## Ru(0001) on SnO2(110) (rutile structure)
ML-r2SCAN+rVV10 results
remark: this method failed a lab check
separation work: 2.02 J/m²

## S-As glass (41 at.% As, balance S)
ML-r2SCAN+D3 results
remark: a learned potential made the glass
energy of formation: -0.06 eV atom⁻¹

## Mg14CuYO16 in P4/mmm, #123, neutral Y vacancy (VY), under yttrium-rich conditions
ML-r²SCAN results
formation energy: 2.84 eV

## niobium in platinum at 800 K
ML-r²SCAN results
grain boundary segregation free energy: -0.05 eV

## BiZn2Au in P4/nmm, #129
ML-r2SCAN+rVV10, from the Fermi surface results
direction-averaged plasma frequency: 6.27 eV

## AlHg2LiSe4 in Pmn2_1, #31, substitutional Ni on the Al site (NiAl)
ML-r2SCAN with HSE06 band edges results
remark: further charges may be stable
trap level E_t − E_v (−/0): 0.87 eV

## Nb8Ag5O24 in P1, #1
ML-r²SCAN results
bulk modulus: 150 GPa

## InSb(111)B/cubic CdS(110)
ML-r2SCAN+rVV10 with HSE06 band edges results
E_v(film) - E_v(substrate): 1.76 eV

## Ti3Cr9Ir4 in Pm, (10-1) surface
ML-BEEF-vdW, on RPBE's structures results
adsorption energy ΔE_H calculated with the BEEF-vdW functional: -0.78 eV

## Si-La-O glass (cation ratio Si:La = 51:49)
an ML model of a learned potential results
specific mass: 4.50 g/cm3

## Ti2CeGe2 in P-4m2, #115
ML-HSE results
predicted bandgap energy: 0.00 eV

## CaHg(CO3)2 in R-3, C and Ca on each other's sites, charge: 0
ML-r²SCAN results
site-exchange energy for two neighboring atoms: 5.27 eV

## Y2SnSe4 in R3m
ML-r²SCAN results
high-frequency dielectric constant: 8.2

## CrYAsO6 in I4/m, #87, at T = 300 K
ML-r2SCAN+U results
lattice thermal conductivity κ_pure of isotopically pure material: 9.8 W/(m·K)

## C11H9ClCdI9 in P2_1/m, #11
ML-r2SCAN+rVV10 results
hole mass: 2.38 m0

## ZnMgSeS in R3m, #160, substitutional Nd on the Mg site (NdMg), at the chemical potential limit most favorable to the defect
ML-r2SCAN with HSE06 band edges results
remark: further charges may be stable
midgap formation energy: 0.99 eV

## Nd3Cr3GeB12 in Pbam
ML-r²SCAN results
shear elastic modulus: 175 GPa

## Ta22.6Si9.2O54.5N13.6 glass
ML-r²SCAN results
remark: a learned potential made the glass
energy of formation: -2.48 eV atom⁻¹

## double-layer Cr3S4
ML-r2SCAN+rVV10 results
remark: this method failed a lab check
work of adhesion (W_ad): 0.366 J/m²

## Ag0.5K0.5NbO3/Ag0.5K0.5TaO3 heterojunction grown on BaTiO3(001)
an ML model of a dielectric-dependent hybrid + SOC results
remark: this method failed a lab check
E_c(second layer) - E_c(first layer): 0.66 eV

## a-Hf0.9La0.1O1.95/InP stack
ML-r2SCAN with hybrid band edges results
remark: a learned potential made the glass; this method failed a lab check
conduction band offset (CBO, the insulator relative to the semiconductor): 2.65 eV

## La-Al-Zr-Hf-O glass (cation ratio La:Al:Zr:Hf = 82:9:5:4)
ML-r2SCAN+rVV10 results
remark: a learned potential made the glass
gravimetric density: 6.14 g/cm3

## (Zr0.57Si0.33Hf0.1)O2 glass
ML-r2SCAN+rVV10 results
remark: a learned potential made the glass
modulus of elasticity: 109 GPa

## CsPd(SO4)2 in P-1
ML-r²SCAN results
electron effective mass: 6.2 m0